ML-r2SCAN+rVV10 predicts that a hexagonal BaPScSe(10-10) slab (space group No. 186) has an ionization potential of 4.0 eV. ML-r2SCAN meta-GGA predicts that a triclinic C$_{8}$H$_{8}$O$_{4}$Zn(100) slab (space group No. 2) has an ionization potential of 6.1 eV. ML-r2SCAN meta-GGA predicts that the (100) surface of BaSeO4 (space group I41/amd) has an ionization potential of 7.4 eV. ML-r2SCAN meta-GGA gives a trigonal Ac$_{4}$O$_{12}$Ti$_{3}$(0001) slab (space group No. 162) an ionization potential of 5.1 eV. ML-r2SCAN+rVV10 predicts that a trigonal B$_{2}$SSe(0001) slab (space group No. 164) has an ionization potential of 5.4 eV. ML-r2SCAN meta-GGA predicts that a hexagonal InP(10-10) slab (space group No. 186) has an ionization potential of 5.4 eV. ML-r2SCAN+rVV10 predicts that the (22-1) surface of Ba2V2O7 (space group P-1) has an ionization potential of 6.8 eV. ML-r2SCAN meta-GGA predicts that a tetragonal Be$_{3}$GeN$_{5}$P(112) slab (space group No. 81) has an ionization potential of 6.0 eV. ML-r2SCAN+rVV10 gives the (10-1) surface of Cs4BeCuBi2I12 (space group P-1) an ionization potential of 5.2 eV. ML-r2SCAN+U+rVV10 predicts that an orthorhombic CrFO(100) slab (space group No. 59) has an ionization potential of 6.8 eV. ML-DFT (PBEsol) predicts that a mullite-type Al$_{4}$Bi$_{2}$O$_{9}$(010) slab has an ionization potential of 5.6 eV. ML-r2SCAN+rVV10 gives a triclinic Ge$_{6}$SbSc$_{3}$Te$_{12}$(10-1) slab (space group No. 2) an ionization potential of 4.9 eV. ML-r2SCAN meta-GGA gives the (010) surface of Bi2ZrO5 (space group P21/c) an ionization potential of 5.5 eV. ML-r2SCAN meta-GGA gives an orthorhombic Ag$_{2}$O$_{3}$Si(110) slab (space group No. 19) an ionization potential of 5.7 eV. ML-r2SCAN+rVV10 gives an orthorhombic BrLaO(001) slab (space group No. 59) an ionization potential of 7.6 eV. ML-r2SCAN meta-GGA gives a LaAlCl₆(010) slab (space group P1̄) an ionization potential of 8.4 eV. ML-r2SCAN meta-GGA gives a monoclinic AgPt$_{2}$S$_{4}$(102) slab (space group No. 10) an ionization potential of 5.6 eV. ML-r2SCAN meta-GGA gives an orthorhombic O$_{5}$SeSn(100) slab (space group No. 52) an ionization potential of 8.4 eV. ML-r2SCAN+U gives a monoclinic Bi$_{2}$Fe$_{2}$O$_{5}$(021) slab (space group No. 9) an ionization potential of 4.0 eV. ML-r2SCAN+rVV10 gives an orthorhombic CsP$_{2}$Si$_{3}$(010) slab (space group No. 38) an ionization potential of 2.0 eV. ML-r2SCAN+rVV10 gives an orthorhombic Cs$_{2}$InNaSb$_{2}$(100) slab (space group No. 72) an ionization potential of 2.6 eV. ML-r2SCAN meta-GGA predicts that an orthorhombic Cd$_{2}$MgTe$_{3}$(310) slab (space group No. 36) has an ionization potential of 5.8 eV. ML-r2SCAN meta-GGA predicts that the (011) surface of SrBOF3 (space group P21/c) has an ionization potential of 7.7 eV. ML-r2SCAN meta-GGA gives the (100) surface of La4BeAg10Se4S8 (space group P1) an ionization potential of 5.3 eV. ML-r2SCAN+rVV10 gives a trigonal Bi$_{2}$Pb$_{5}$Se$_{6}$Te$_{2}$(10-10) slab (space group No. 164) an ionization potential of 5.0 eV. ML-r2SCAN meta-GGA gives a monoclinic Fe$_{2}$K$_{4}$O$_{5}$(11-1) slab (space group No. 15) an ionization potential of 2.8 eV. ML-r2SCAN+rVV10 predicts that a monoclinic Br$_{8}$K$_{2}$Pb$_{3}$(10-1) slab (space group No. 12) has an ionization potential of 6.5 eV. ML-r2SCAN+rVV10 gives a rhombohedral H$_{2}$HfS(0001) slab (space group No. 166) an ionization potential of 6.0 eV. ML-r2SCAN meta-GGA predicts that a tetragonal CuGeNaO$_{4}$Sn(100) slab (space group No. 82) has an ionization potential of 4.6 eV. ML-r2SCAN meta-GGA gives a rhombohedral CdO$_{2}$Zn(0001) slab (space group No. 166) an ionization potential of 5.4 eV. ML-r2SCAN meta-GGA gives a rhombohedral GeHf$_{2}$N$_{4}$(0001) slab (space group No. 148) an ionization potential of 5.6 eV. ML-r2SCAN meta-GGA predicts that a triclinic Hf$_{4}$KN$_{9}$Ta$_{2}$(001) slab (space group No. 2) has an ionization potential of 3.4 eV.